Estimates for ideal, clean interfaces

[estimated r2SCAN+rVV10] Pm-3n Mo3Si(110) on C2/m Ni3Sn4(20-1): interfacial work of separation = 3.66 J m-2
[estimated r2SCAN+rVV10] CoAl (110)/ThO2 (110) interface (remark: this method failed a lab check: a work of adhesion's change between two substrates): interfacial work of separation = 1.05 J m-2